Compound & Symmetry & Theory & Predicted band gap [eV] \\
\hline
CdBaO₂ & P2₁2₁2₁ & ML-hybrid DFT (HSE06) & 2.8 \\
Sc₃Cr₂As₃Pt₂₅ & P4/nmm & ML-hybrid DFT (HSE06) & 0.0 \\
FrAsTeO₆ & P312 & ML-hybrid DFT (HSE06) & 4.6 \\
AgBi₅Nb₄S₁₈ & Cm & ML-hybrid DFT (HSE06) & 1.1 \\
TlPd₂TiO₅ & P3̄m1 & ML-hybrid DFT (HSE06) & 0.1 \\
Li₃CrF₆ & P2₁/c & ML-hybrid DFT (HSE06) & 6.0 \\
LaHClF & R3̄m & ML-hybrid DFT (HSE06) & 5.6 \\
Nb₂Ni₇Te₉Se₇ & P222₁ & ML-hybrid DFT (HSE06) & 0.0 \\
Li₂Sn(OH)₆·2H₂O & P2₁/c & ML-hybrid DFT (HSE06) & 6.0 \\
Bi₃B₄Br₅ & P1 & ML-hybrid DFT (HSE06) & 1.7 \\
Mn3Cu2SbAu2 & P4/mbm & ML-hybrid DFT (HSE06) & 0.0 \\
MnVGeS4 & C2 & ML-hybrid DFT (HSE06) & 1.0 \\